Predictions of a model fitted to DFT for real and hypothetical materials.

Calculations on the (100) surface of BaZrSb2O8 (Cmmm) with ML-r2SCAN meta-GGA yield an ionization potential of 6.8 eV.
With ML-r2SCAN meta-GGA, we obtain for TlSi/amorphous Al2O3, with 4.5 O/nm² at the interface (remark: a learned potential made the glass; this method failed a lab check) an effective work function of 4.5 eV.
With an ML model of the study of adsorption in HSE06+D4 (starting from r2SCAN's structures), we obtain for the (011) surface of Ga2SrTe2S2 (#66) an adsorption energy of S by HSE06+D4 of 0.0 eV.
Calculations on ordered Sn0.25Ge0.75Te (#6) with ML-r2SCAN and r2SCAN+rVV10 yield a static permittivity of 44.
Calculations on CoAl(110)/Y2Si2O7(110) with ML-r2SCAN+rVV10 with HSE06 band edges yield an electron barrier of 2.4 eV.
With ML-r2SCAN+rVV10, we obtain for PbGeAl2Br8 (#148) a mean electron mass of 1.0 electron masses.
Calculations on Y16Ac15CoO48 (P1) with ML-HSE06 hybrid DFT yield a predicted band gap of 3.7 eV.
Calculations on ZnInS2 (#115) with ML-HSE06 hybrid DFT yield an electronic permittivity of 6.0.
With ML-r2SCAN+rVV10 with HSE06 band edges, we obtain for P42/mnm RuO2(100) on P63/mmc InGaO3(11-20) (remark: this method failed a lab check) an electron barrier of 0.7 eV.
Calculations on GeBiSbF8 (#6) with ML-r2SCAN+rVV10 (remark: without LO-TO splitting) yield a top optical phonon of 573 cm⁻¹.
With ML-r2SCAN meta-GGA, we obtain for crystalline Ta3SnN4/amorphous ZrO2 (remark: a learned potential made the glass) a unrelaxed work of separation of 1.1 J/m².
Calculations on melt-quenched amorphous Ta0.5Si0.24Al0.15La0.11Ox with ML-r2SCAN+rVV10 (remark: a learned potential made the glass) yield a formation energy of -3.1 eV/atom.
With an ML model of the study of adsorption in HSE06 (starting from r2SCAN's structures), we obtain for the (010) surface of InZnAsTe (#31) an adsorption energy of S by HSE06 of 0.6 eV.
With ML-r2SCAN+rVV10, we obtain for AlInZnS4 (#11) a mean electron mass of 0.4 electron masses.
Calculations on the junction between SrHf0.5Ti0.5O3 and LaScO3, coherently strained to (001)-oriented Sr0.5Pb0.5TiO3 with an ML model of a dielectric-dependent hybrid+SOC (remark: this method failed a lab check) yield an electron barrier from the first layer into the second of 1.7 eV.
With ML-GGA-PBEsol, we obtain for the (110) surface of NdSr3O4 (#221) a work function of 2.7 eV.
Calculations on ZrV4CoO10 (R3) with ML-r2SCAN+U (remark: without LO-TO splitting) yield a top optical phonon of 720 cm⁻¹.
With ML-r2SCAN meta-GGA, we obtain for the dilute limit of Hf doping in fcc nickel a heat of solution from its element of -1.0 eV.
With ML-r2SCAN+rVV10, we obtain for K4Te2OCl10 (#139) a mean electron mass of 1.1 electron masses.
With ML-r2SCAN+rVV10, we obtain for melt-quenched amorphous hafnium magnesium oxynitride (Hf0.88Mg0.12O0.752N0.752) (remark: a learned potential made the glass) a formation energy of -2.6 eV/atom.
Calculations on BaY2Se4 (Imma) with ML-HSE06 hybrid DFT yield an electronic permittivity of 5.7.
Calculations on bilayer CoTe with ML-r2SCAN+rVV10 (remark: this method failed a lab check) yield a work of separation of 0.37 J/m².
With an ML model of a learned potential, we obtain for melt-quenched amorphous Ge–Se–S (10 at.% Ge, 42 at.% Se and 48 at.% S) a density of 3.0 g/cm³.
With ML-r2SCAN+rVV10, we obtain for Tl2SnSiSe4 (P21/c) a bulk modulus of 21 GPa.